# Predictions of a model fitted to DFT (not first-principles results)

[ML-r2SCAN+rVV10 with HSE06 band edges] Pm-3m SrZrO3(110) on Fm-3m ThO2(110): valence band lineup (SrZrO3 measured from ThO2) = 0.18 eV
[ML-r2SCAN+rVV10 with HSE06 band edges] SnTe(110) [Fm-3m] with a NaBr(100) [Fm-3m] overlayer: valence band lineup (NaBr measured from SnTe) = -2.91 eV
[ML-r2SCAN+rVV10 with HSE06 band edges] CoAsS(010) [Pca21] with a LaOBr(001) [P4/nmm] overlayer: valence band lineup (LaOBr measured from CoAsS) = -1.86 eV
[ML-r2SCAN+rVV10 with HSE06 band edges] Gd2O3(110) [Ia-3] with a Te3SeO8(001) [P-1] overlayer (remark: 4f levels left out): valence band lineup (Te3SeO8 measured from Gd2O3) = 0.20 eV
[ML-r2SCAN+rVV10 with HSE06 band edges] P4/nmm SrHCl(001) on R-3m Ba3As2O8(01-15): valence band lineup (SrHCl measured from Ba3As2O8) = 1.45 eV
[ML-r2SCAN+rVV10 with HSE06 band edges] Si3N4(10-10) [P31c] with a RuTe2(110) [Pa-3] overlayer: valence band lineup (RuTe2 measured from Si3N4) = 0.77 eV
[ML-r2SCAN+rVV10 with HSE06 band edges] I4/mmm K2MgH4(001) on I-42m Ag2ZnSnS4(001): valence band lineup (K2MgH4 measured from Ag2ZnSnS4) = -0.56 eV
[ML-r2SCAN+rVV10 with HSE06 band edges] Y6WO12(10-11) [R-3] with a BN(110) [F-43m] overlayer, lattice match 2: valence band lineup (BN measured from Y6WO12) = 0.99 eV
[ML-r2SCAN+rVV10 with HSE06 band edges] ZnTiO3(10-14) [R-3] with a MgO2H2(0001) [P-3m1] overlayer: valence band lineup (MgO2H2 measured from ZnTiO3) = 1.36 eV
[ML-r2SCAN+rVV10 with HSE06 band edges] HfO2(010) [Pbca] with a KLaTe2(10-14) [R-3m] overlayer: valence band lineup (KLaTe2 measured from HfO2) = 3.34 eV
[ML-r2SCAN+rVV10 with HSE06 band edges] SnSe(100) [Pnma] with a PtP2(110) [Pa-3] overlayer: valence band lineup (PtP2 measured from SnSe) = -0.21 eV
[ML-r2SCAN+rVV10 with HSE06 band edges] HfO2(110) [Fm-3m] with a Ba2ZrS4(001) [I4/mmm] overlayer: valence band lineup (Ba2ZrS4 measured from HfO2) = 1.26 eV